Estimated by a model fitted to DFT

We ran ML-predicted DFT-HSE06 on a pair made of calcium replacing zirconium and an interstitial nickel atom in monoclinic zirconia and found that its binding energy (positive if they attract) (Ca_Zr(-2) + Ni_i(+3) → Ca_Zr–Ni_i(+1)) is 1.88 eV. When a pair made of a vacancy on the tin sublattice and an interstitial chlorine atom in cassiterite (tin dioxide) is calculated with surrogate DFT-HSE06, the binding energy (positive if they attract) (between neutral defects) is 3.82 eV. We ran estimated DFT-HSE06 on S on C's site next to interstitial K in C in Fd-3m and found that its binding energy (positive if they attract) (Fermi level at mid-gap) is -0.33 eV. When a pair made of beryllium replacing aluminum and an interstitial lithium atom in wurtzite aluminum nitride is calculated with ML-estimated DFT-HSE06, the binding energy (positive if they attract) (between neutral defects) is 5.78 eV.